Estimated by a model fitted to DFT

When a film of trivanadium silicide (110) (Pm-3n) on YGa2(10-11) (P6/mmm) is calculated with surrogate r2SCAN+rVV10, the ideal work of separation is 3.27 J m⁻². We ran surrogate r2SCAN+rVV10 on a film of nickel subsulfide (01-12) (R32) on copper gallium diselenide (103) (I-42d) (remark: this method failed a lab check: work of separation) and found that its ideal work of separation is 1.59 J m⁻². When a film of tungsten carbide (11-20) (P-6m2) on calcium carbonate (10-11) (R-3c) is calculated with surrogate r2SCAN+rVV10 (remark: this method failed a lab check: work of separation), the ideal work of separation is 0.9 J m⁻². When a film of aluminum(110) (Fm-3m) on terbium monotelluride (100) (Fm-3m) is calculated with surrogate r2SCAN+rVV10, the ideal work of separation is 0.9 J m⁻².